Rough figures, taken from calculations and perturbed at random.

In the approximate HSE06 + SOC description of Al for Si in plane 2 (site 3, with 1 Ti and 4 Si as neighbours) at a contact of amorphous Ti0.50Si0.50 on Si, sample 7, the n-SBH change is 0.35 eV.
Our approximate r²SCAN+rVV10 estimate of the unrelaxed interfacial cleavage energy for monolayer ZrSe3 on In(001) (remark: the sheet didn't stay whole) is 1.1 J/m^2.
System: vanadium migration by the vacancy mechanism in Pt (Fm-3m, fcc, on Pt's site, paired with a vacancy of Pt) (remark: In r2SCAN the guest polarises the host, so that the supercell has 14 Bohr magnetons at the lowest form, and 4 at the saddle); functional: approximate r2SCAN; single-vacancy formation energy: about 0.75 eV.
The approximate r2SCAN prediction for the dopant energy in bulk Al₀.₂₅Ga₀.₇₅N relative to bulk GaN of indium sitting on aluminum or gallium sites where the Al₀.₂₅Ga₀.₇₅N layer meets the underlying GaN(0001) (2.85×10¹⁴ per cm²) is 0.0 eV.
At the approximate HSE06 + SOC level, the valence band lineup (first layer measured from the second layer) for the Al₀.₂₅Ga₀.₇₅As₀.₈₇₅P₀.₁₂₅–aluminum arsenide heterointerface, strained to GaAs (001) is 0.31 eV.
With approximate HSE06, the E_bind (neutral pair from neutral constituents, energy released on pairing) for a defect pair of a Mg dopant on a Zn site and a Zn monovacancy (Mg_Zn–V_Zn) in indium gallium zinc oxide (P2/m, an ordered alloy) (remark: the host may rearrange around Mg_Zn–v_Zn(0); the host may rearrange around v_Zn(0)) is about 0.0 eV.
Question: For an interstitial Li atom at the GaAs-on-Ge(110) interface (1.46×10¹⁴ per cm²), what is the energy of an interstitial at the interface relative to the main interface site in approximate r2SCAN? Answer: 0.02 eV.
Approximate r2SCAN predicts the conduction band lineup (In₀.₂₅Ga₀.₇₅As measured from GaAs) for the interface of In0.25Ga0.75As on GaAs(001) to be -0.2 eV.
The approximate r²SCAN with HSE06 band edges data give the n-type SBH for the ScRh₃/silicon(001) interface (remark: this method failed its lab check) as about 0.32 eV.
The approximate r2SCAN value of the single-vacancy formation energy for the Co–vacancy pair moving on the Ti sublattice in hcp titanium (P6₃/mmc) (remark: The search reached its limit of time before it had tried every likely hop, so a lower path is likelier than usual) is about 2.22 eV.
Within the approximate r2SCAN approximation, the change in ΔEv and ΔEc (Si₀.₅Ge₀.₅ − Si) for tin occupying Ge or Si lattice sites at the interface of Si₀.₅Ge₀.₅ on (001)-oriented silicon (0.84×10¹⁴ per cm²) (remark: the alloy is an ordered stand-in) takes the value about 0.00 eV.
Our approximate r2SCAN estimate of the (-/2-) defect level above the top of the valence band for a defect pair of a Ti dopant on a Hf site and an O monovacancy (Ti_Hf–V_O) in baddeleyite-type hafnium dioxide is about 4.16 eV.
